Estimates for ideal, clean interfaces

## tetragonal Ti$_{2}$N(111)/hexagonal InGaO$_{3}$(10$\bar{1}$2) stack
ML-estimated r2SCAN+rVV10 results
remark: this method failed a lab check: work of separation
work per unit area to separate the interface into two free surfaces: 4.09 J/m2

## monoclinic Pt$_{6}$Si$_{5}$(001)/hexagonal Tl(10$\bar{1}$1) stack
ML-estimated r2SCAN+rVV10 results
work per unit area to separate the interface into two free surfaces: 1.87 J/m2

## cubic ZrRu(110)/tetragonal InGaP$_{2}$(112) [zincblende (110)] stack
ML-estimated r2SCAN+rVV10 results
remark: this method failed a lab check: work of separation
work per unit area to separate the interface into two free surfaces: 2.8 J/m2

## tetragonal NbIr(110)/cubic FeRh(110) stack
ML-estimated r2SCAN+rVV10 results
work per unit area to separate the interface into two free surfaces: 4.72 J/m2

## P-3m1 PtSe2(0001) on Fm-3m Mg2Si(110)
ML-estimated r2SCAN+rVV10 results
remark: this method failed a lab check: work of separation
work per unit area to separate the interface into two free surfaces: 0.63 J/m2

## cubic Mo$_{3}$Ge(111)/tetragonal RbAlF$_{4}$(100) stack
ML-estimated r2SCAN+rVV10 results
remark: this method failed a lab check: work of separation
work per unit area to separate the interface into two free surfaces: 0.72 J/m2

## cubic CaS(100)/rhombohedral GeTe(11$\bar{2}$0) stack
ML-estimated r2SCAN+rVV10 results
work per unit area to separate the interface into two free surfaces: 0.36 J/m2

## I41/a BaWO4(101) on Pbam PbZrO3(011)
ML-estimated r2SCAN+rVV10 results
work per unit area to separate the interface into two free surfaces: 0.89 J/m2